A fitted model's guesses for real and hypothetical materials.

CsCdNO₃Br₂ (P6₃/mmc) by ML-r²SCAN+SOC → linear-in-k valence-band spin-splitting parameter 0.0000 eV Å
lithium ditellurite (C2/c) by ML-r²SCAN+SOC → linear-in-k valence-band spin-splitting parameter 0.0000 eV Å
RaNa₂P₂ (I4/mmm) by ML-r²SCAN+SOC → linear-in-k valence-band spin-splitting parameter 0.0000 eV Å
C₁₇H₁₇FO₂ (P-1) by ML-r²SCAN+SOC → linear-in-k valence-band spin-splitting parameter 0.0000 eV Å
VTlCsS₃ (P-1) by ML-r²SCAN+SOC → linear-in-k valence-band spin-splitting parameter 0.0000 eV Å
ScBiTeO₆ (P-31c) by ML-r²SCAN+SOC → linear-in-k valence-band spin-splitting parameter 0.0000 eV Å
SnCa₅Cs₆Cl₁₈ (Cm) by ML-r²SCAN+SOC → linear-in-k valence-band spin-splitting parameter 0.0617 eV Å
PuLa₂Na₃S₆ (C2/m) by ML-r²SCAN+SOC → linear-in-k valence-band spin-splitting parameter 0.0000 eV Å
LaSc3Al3GaO12 (P-1) by ML-r²SCAN+SOC → linear-in-k valence-band spin-splitting parameter 0.0000 eV Å
Cs₂P₂S₆ (Immm) by ML-r²SCAN+SOC → linear-in-k valence-band spin-splitting parameter 0.0000 eV Å
Cs2WSe4 (Pnma) by ML-r²SCAN+SOC → linear-in-k valence-band spin-splitting parameter 0.0000 eV Å
Ra2Sn(OH)6 (R-3) by ML-r²SCAN+SOC → linear-in-k valence-band spin-splitting parameter 0.0000 eV Å
cesium aluminum hydride (P2₁/c) by ML-r²SCAN+SOC → linear-in-k valence-band spin-splitting parameter 0.0000 eV Å
C4H10N2O10Zn (C2/c) by ML-r²SCAN+SOC → linear-in-k valence-band spin-splitting parameter 0.0000 eV Å
Ta₃Cd₂CsO₁₀ (P4/mmm) by ML-r²SCAN+SOC → linear-in-k valence-band spin-splitting parameter 0.0000 eV Å
CaHfS3 (Pnma) by ML-r²SCAN+SOC → linear-in-k valence-band spin-splitting parameter 0.0000 eV Å
Al₂InAgCl₈ (R-3) by ML-r²SCAN+SOC → linear-in-k valence-band spin-splitting parameter 0.0000 eV Å
MnH₂F₁₄P₂ (P-1) by ML-r²SCAN+SOC → linear-in-k valence-band spin-splitting parameter 0.0000 eV Å
ThLi₂Te₃ (C2/m) by ML-r²SCAN+SOC → linear-in-k valence-band spin-splitting parameter 0.0000 eV Å
FrBr4 (P21/c) by ML-r²SCAN+SOC → linear-in-k valence-band spin-splitting parameter 0.0000 eV Å
Na3HgZn2F9 (P-3m1) by ML-r²SCAN+SOC → linear-in-k valence-band spin-splitting parameter 0.0000 eV Å
Be3Cd2Re5N10 (P63mc) by ML-r²SCAN+SOC → linear-in-k valence-band spin-splitting parameter 0.0765 eV Å
FrAlH4 (I41/amd) by ML-r²SCAN+SOC → linear-in-k valence-band spin-splitting parameter 0.0000 eV Å
Ca2BeGeSiO7 (P21) by ML-r²SCAN+SOC → linear-in-k valence-band spin-splitting parameter 0.0648 eV Å